At the ML-r²SCAN+rVV10 with HSE06 band edges level, the Fm-3m Al(111)/Fm-3m Rb2O(111) interface (remark: this method failed a lab check) shows an electron barrier of 2.05 eV.